# Approximate values from a learned model for real and hypothetical materials (not simulated directly)

Within ML-r2SCAN with HSE06's shift, amorphous Zr39Hf39La22 oxynitride with 30% N (remark: a learned potential made the glass; this method failed a lab check) is found to have an estimated optical band gap (Tauc) of 3.47 eV.

Within ML-r2SCAN with HSE06's shift, melt-quenched amorphous Hf0.68Sc0.32O1.84 (remark: a learned potential made the glass; this method failed a lab check) is found to have an estimated optical band gap (Tauc) of 5.45 eV.

amorphous Hf61Zr20Si19 oxynitride with 27% N was studied in ML-r2SCAN with HSE06's shift (remark: a learned potential made the glass; this method failed a lab check), where its estimated optical band gap (Tauc) equals 3.81 eV.

Within ML-r2SCAN with HSE06's shift, melt-quenched amorphous Ti0.86Sr0.14O1.86 (remark: a learned potential made the glass; this method failed a lab check) is found to have an estimated optical band gap (Tauc) of 4.12 eV.

amorphous Si72Co17Y11 oxynitride with 85% N was studied in ML-r2SCAN with HSE06's shift (remark: a learned potential made the glass; this method failed a lab check), where its estimated optical band gap (Tauc) equals 3.69 eV.

Within ML-r2SCAN with HSE06's shift, amorphous Zn67Ti19S14 oxide (remark: a learned potential made the glass; this method failed a lab check) is found to have an estimated optical band gap (Tauc) of 4.04 eV.

Within ML-r2SCAN with HSE06's shift, melt-quenched amorphous Te0.81B0.19O1.905 (remark: a learned potential made the glass; this method failed a lab check) is found to have an estimated optical band gap (Tauc) of 3.60 eV.

Within ML-r2SCAN with HSE06's shift, amorphous S50B50 oxide (remark: a learned potential made the glass; this method failed a lab check) is found to have an estimated optical band gap (Tauc) of 7.01 eV.